Q: What does ML-r2SCAN+rVV10 give for HoMg(100) grown on ZnSnF6(01-12) (remark: this method failed a lab check)?
A: The work of separation is 5.4 J/m².

Q: What does an ML model of the study of a defect (r2SCAN+rVV10, against HSE06's band edges) give for an In dopant on a Si site (In_Si) in monoclinic SiSeS (P2_1/c) (remark: further charges may be stable)?
A: The defect's formation energy in mid-gap, under the growth that favours it is 0.8 eV.

Task: estimate the ML-r²SCAN result for largely disordered Zn3Ca on an a-Al2O3 substrate (remark: a learned potential made the glass).
Answer: unrelaxed work of separation 2.3 J/m²

Task: estimate the ML-r²SCAN result for the Cu(N) alloy at 900 K.
Answer: free energy of segregation to grain boundaries -0.6 eV

Task: estimate the ML-r²SCAN result for the (010) orthorhombic Ti2ZnGa3 surface (Cmmm).
Answer: work function 4.2 eV

Q: What does ML-r²SCAN give for a neutral O vacancy (V_O) in trigonal SrSiTeO6 (P312) (O-rich)?
A: The formation energy is 3.1 eV.

Task: estimate the ML-r2SCAN with HSE06's shift result for amorphous Al70Ti15Ca15 oxynitride with 24% N (remark: a learned potential made the glass; this method failed a lab check).
Answer: predicted Tauc gap 4.0 eV

Q: What does ML-PBE0 give for hexagonal Rb3TaO4 (P6_3mc)?
A: The predicted band gap is 5.7 eV.

Q: What does ML-r2SCAN+rVV10 with HSE06 band edges give for the Zr5Te6(11-20)/Sb2S3(101) contact (remark: this method failed a lab check)?
A: The electron barrier is 0.5 eV.

Task: estimate the ML-r²SCAN result for Ge3O3N2 (R-3).
Answer: electronic permittivity by r2SCAN 3.7

Q: What does ML-r2SCAN with HSE06's shift give for As17Ge42S8Se33 glass (remark: a learned potential made the glass; this method failed a lab check)?
A: The predicted Tauc gap is 0.9 eV.

Task: estimate the ML-HSE06 + spin-orbit coupling result for the AlAs0.0625P0.6875Sb0.25/Ge heterojunction, coherently strained to (110)-oriented ZnSe0.8125Te0.1875 (remark: this method failed a lab check).
Answer: electron barrier from the first layer into the second 0.0 eV

Q: What does ML-r²SCAN give for orthorhombic KNa2C6N3 (Pbcn)?
A: The electronic permittivity is 2.6.

Task: estimate the ML-r2SCAN+rVV10 result for amorphous Te57Al32Ti11 oxide (remark: a learned potential made the glass).
Answer: Young's modulus 61 GPa

Task: estimate the ML-r2SCAN+rVV10 result for Ga0.79Sn0.21O1.605 glass (remark: a learned potential made the glass).
Answer: formation energy -1.9 eV/atom

Q: What does ML-r2SCAN+rVV10 with HSE06 band edges give for the HoHg(110)/hexagonal CdS(10-10) contact (remark: this method failed a lab check; 4f levels left out)?
A: The electron barrier is 0.0 eV.